Machine-learning estimates, not calculations

Calculations on orthorhombic SrHfO3 (010) on a tetragonal CdGeAs2 (100) substrate with surrogate r2SCAN+rVV10 yield a work per unit area to separate the interface into two free surfaces of 1.2 J/m^2. With surrogate r2SCAN+rVV10, we obtain for orthorhombic SrSn (010) on a bcc K (110) substrate a work per unit area to separate the interface into two free surfaces of 0.31 J/m^2. With surrogate r2SCAN+rVV10, we obtain for α-Pt2Si (101) on a cubic GeTe (100) substrate (remark: this method failed a lab check: work of separation) a work per unit area to separate the interface into two free surfaces of 1.33 J/m^2. Calculations on perovskite LaLuO3 (100) on an α-Ge3N4 (10-10) substrate with surrogate r2SCAN+rVV10 yield a work per unit area to separate the interface into two free surfaces of 2.3 J/m^2. Calculations on Fm-3m TaC(100) on R-3m BaGeF6(11-20) with surrogate r2SCAN+rVV10 (remark: this method failed a lab check: work of separation) yield a work per unit area to separate the interface into two free surfaces of 0.69 J/m^2. With surrogate r2SCAN+rVV10, we obtain for R-3m NiBr2(0001) on P63mc GaN(0001)B a work per unit area to separate the interface into two free surfaces of 0.52 J/m^2. With surrogate r2SCAN+rVV10, we obtain for tetragonal Ti5Se4 (110) on an AlB2-type YbSi2 (11-20) substrate a work per unit area to separate the interface into two free surfaces of 1.2 J/m^2. With surrogate r2SCAN+rVV10, we obtain for Pm-3m VIr3(111) on I4/mmm NbPd3(112) a work per unit area to separate the interface into two free surfaces of 5.22 J/m^2. With surrogate r2SCAN+rVV10, we obtain for hexagonal Re (0001) on a CrB-type NiB (111) substrate a work per unit area to separate the interface into two free surfaces of 5.02 J/m^2. With surrogate r2SCAN+rVV10, we obtain for monoclinic LaNbO4 (110) on a trigonal SnSe2 (0001) substrate a work per unit area to separate the interface into two free surfaces of 0.41 J/m^2. With surrogate r2SCAN+rVV10, we obtain for Re(0001) on RhSi(001) (FeSi structure) (remark: this method has passed no lab check, and failed one on pairs that react) a reversible work per unit area to separate the interface into two free surfaces of 4.02 J/m^2. With surrogate r2SCAN+rVV10, we obtain for Ir (001) on Mo-terminated Mo3Si (001) (A15 type) (remark: this method has passed no lab check, and failed one on pairs that react) a reversible work per unit area to separate the interface into two free surfaces of 5.46 J/m^2. With surrogate r2SCAN+rVV10, we obtain for cubic BP (110) on an orthorhombic LaGaO3 (001) substrate a work per unit area to separate the interface into two free surfaces of 1.66 J/m^2. Calculations on orthorhombic Co2Si (100) on an orthorhombic Gd3GaO6 (110) substrate with surrogate r2SCAN+rVV10 (remark: this method failed a lab check: work of separation) yield a work per unit area to separate the interface into two free surfaces of 1.68 J/m^2. With surrogate r2SCAN+rVV10, we obtain for hexagonal Nb2GaC (10-10) on a cubic VN (100) substrate a work per unit area to separate the interface into two free surfaces of 1.87 J/m^2. Calculations on orthorhombic PtSi (100) on an orthorhombic FeSe2 (010) substrate with surrogate r2SCAN+rVV10 (remark: this method failed a lab check: work of separation) yield a work per unit area to separate the interface into two free surfaces of 1.46 J/m^2.